The following values are all machine-learning estimates of the named functional's results, rather than calculations or measurements. Some random noise has been added.

Evaluating the complex binding energy for neutral pair from neutral constituents (positive = bound) for interstitial F next to interstitial Mo in tetragonal SrTiO3 (I4/mcm) with ML-estimated hybrid DFT (HSE06) gives about 3.8 eV.
System: the Ge_Si-W_Si associate in silicon-I; functional: ML-estimated hybrid DFT (HSE06); binding energy (positive if they attract) (between neutral defects): about 0.3 eV.
Result for As at a site normally held by Si at the junction of Pt3Si and SiGe (001) (remark: an idealized interface), ML-estimated DFT (r2SCAN) level, segregation energy (best interface site versus semiconductor bulk, negative values favour pile-up): -0.9 eV.
For In (101) in contact with TiN (110) across an interface containing an amount of O equivalent to 1.12 ML (remark: this method has passed no lab check, and failed one on pairs that react), the relaxed separation work (lower of the values for leaving the impurity on the film or on the substrate) at the ML-estimated r2SCAN+rVV10 level of theory is about 1.4 J/m².
The ML-estimated hybrid DFT (HSE06) result for the binding energy E$_{b}$ for neutral defects (positive means attraction) of Pd on Al's site next to Sb on O's site in rhombohedral LaAlO3 (R-3c) is 1.73 eV.
Using ML-estimated DFT (r2SCAN), we find that the interfacial segregation energy (energy at the preferred interface site, taking the semiconductor interior as zero) for interstitial Fe at the plane of contact between ZrB12 and Si (110) (remark: an idealized interface) is -1.5 eV.
The ML-estimated r2SCAN+rVV10 prediction for the work of adhesion (energy per area to part the interface into relaxed surfaces, leaving the impurity where the energy is lower) of the CoAl (110)/rutile-type TiO2 (101) boundary decorated with a sheet density of 5.0e14 H atoms per cm² (remark: this method failed a lab check: a work of adhesion's change between two substrates) is 1.2 J/m².
With exchange and correlation described by ML-estimated DFT (r2SCAN), the interfacial work of separation (both surfaces relaxed, impurity retained by the one that binds it more strongly) for In (101) on TiN (110) with 0.19 ML of Mn trapped beneath the film (remark: not checked against measurements) is 2.0 J/m².
The predicted energy of segregation (dopant at the optimal interface site minus dopant in the semiconductor) for one Na atom in an interstitial position at the interface between YRh2 (relaxed from COD 1537870) and Si (001) (remark: an idealized interface), using ML-estimated DFT (r2SCAN), is about -1.21 eV.
